Approximate values from a learned model for materials that may not exist (not first-principles results).

According to ML-DFT-r2SCAN, B2 H3 Hf1 in P-3m1, #164 has a phonon free energy F_ph(200 K) of 167 meV atom⁻¹. At the ML-DFT-r2SCAN level, Ga4 O10 Pb2 Si1 in P2, #3 shows a phonon free energy F_ph(200 K) of 53 meV atom⁻¹. At the ML-r2SCAN+rVV10 level, As1 Bi1 Te3 in Pnma, #62 shows a phonon free energy F_ph(200 K) of -27 meV atom⁻¹. At the ML-r2SCAN+U level, Fr4Co3F10 in P-1 shows a phonon free energy F_ph(200 K) of 8 meV atom⁻¹.